# A fitted model's guesses for known or invented materials

ML-r2SCAN meta-GGA run on rhombohedral MnNi₃P₂ (R3̄m), (011̄2) face finished: work function φ = 4.7 eV
ML-r2SCAN meta-GGA run on cubic Ba₆VO₈ (Fm3̄m) finished: rigidity modulus = 38 GPa
ML-r²SCAN+rVV10 with HSE06 band edges run on TiN(001) on LaOBr(001) (matlockite structure) finished: ΦBn = 0.5 eV
ML-HSE06 + SOC run on interface of Si₀.₇₁₈₇₅Ge₀.₂₈₁₂₅ with Ge grown on GaAs₀.₅P₀.₅(110) (remark: this method failed a lab check) finished: CBM of Ge relative to Si₀.₇₁₈₇₅Ge₀.₂₈₁₂₅ = 0.2 eV
ML-r2SCAN meta-GGA run on monoclinic Ba₂SrPd₃S₉ (P2₁) finished: hole effective mass = 2.4 m_e
ML-r²SCAN+rVV10 run on monoclinic P₁₉H₁₃N (C2/c) finished: hole effective mass = 4 m_e
ML-r²SCAN+rVV10 run on Na2Au2PaTe4 (C2/m) finished: hole effective mass = 3.1 m_e
ML-r2SCAN meta-GGA run on tetragonal Mg₃Sc₂Se₇ (I4/mmm), (101) face finished: work function φ = 5.7 eV
ML-r²SCAN+rVV10 run on TiTaSe4 (P2/m) finished: ΔEf = -1.1 eV/atom
ML-DFT-LDA run on PdBe (Pm-3m), neutral Pd vacancy, Pd-rich finished: formation energy = 2.2 eV
ML-r²SCAN+U and HSE06 run on triclinic V₂Mg₂O₇ finished: electronic contribution to the dielectric constant = 3.7
ML-r2SCAN meta-GGA run on trigonal CeMgTeO₆ (P3̄1c) finished: static εr = 16
ML-HSE06 hybrid DFT run on rhombohedral CaBe₂Te₂ (R3̄m) finished: predicted E_gap = 0.5 eV
ML-r2SCAN meta-GGA run on trigonal MnNiGe (P3̄m1), interchange of one Ni atom and one Mn atom, charge: 0 finished: E_f (close antisite pair) = 0.6 eV
ML-r²SCAN+rVV10 run on orthorhombic Sc₄Bi₃S (Cmmm) finished: bulk modulus B0 = 72 GPa
ML-r²SCAN+rVV10 run on triclinic Cs₄SrMg₄SnTe₈ (P1̄) finished: hole effective mass = 3 m_e
ML-r²SCAN+rVV10 with HSE06 band edges run on Ti₂CCl₂/1L ZrS₃ (remark: this method failed a lab check) finished: ΦBn = 0.2 eV
ML-r2SCAN meta-GGA run on monoclinic RbCu₂Bi₂ (C2/m), (100) face finished: Ead of H using r²SCAN = 0.3 eV
ML-r2SCAN meta-GGA run on hexagonal LaRe₂Os₂P₃C₂ (P6₃/mmc), (101̄2) face finished: work function φ = 4.3 eV
ML-r²SCAN+rVV10 with HSE06 band edges run on NbSe₂/1L WSSe (S side down) (remark: this method failed a lab check) finished: ΦBn = 1.5 eV
ML-r²SCAN with HSE06 band edges run on orthorhombic Nb₂Pd₃Se₈ (Pbam), fluorine on the selenium site (FSe) (remark: further charges may be stable) finished: transition level ε(1+/0) measured from the VBM = 0.7 eV
ML-r²SCAN+rVV10 run on Hf₅Te₄(110) on a GaSe(0001) (P6₃/mmc) substrate (remark: this method failed a lab check) finished: separation work = 0.3 J m-2
ML-r2SCAN meta-GGA run on tetragonal InMoNi₆ (P4/mmm) finished: ΔEf = 0.0 eV/atom
ML-r²SCAN+U+rVV10 and HSE06 run on Ti3SeCl7 (P3) finished: static εr = 7
an ML model of the study of adsorption in HSE06+D4 (starting from r²SCAN's structures) run on CoNi2Zn (Fm-3m), (111) surface finished: energy of adsorption of fluorine from D4-corrected HSE06 = -0.8 eV
ML-r2SCAN meta-GGA run on Sc3Fe4B9 (Pmmm) finished: rigidity modulus = 180 GPa
ML-r2SCAN meta-GGA run on tetragonal SrTiCu₄P₄ (P4/mmm), (001) face finished: Ead of S using r²SCAN = -1.4 eV
ML-HSE06 hybrid DFT run on monoclinic Cd₂YPtO₆ (P2₁/c) finished: predicted E_gap = 0.1 eV
ML-r2SCAN meta-GGA run on ScSb on GaN(000-1) finished: interfacial energy σ = 0.3 J m-2
ML-r²SCAN+D4 run on rhombohedral CsZr₂As₃ (R3̄m) finished: ΔEf = -1.1 eV/atom
ML-r²SCAN with hybrid band edges run on amorphous N0.9Al0.1O2.4 on Ga2AsP (remark: a learned potential made the glass; this method failed a lab check) finished: electron tunneling barrier = 2.0 eV
ML-r²SCAN+rVV10 run on monoclinic Y₅Te₇ (C2/m) (remark: without LO-TO splitting) finished: highest-frequency Γ mode without LO–TO splitting = 190 1/cm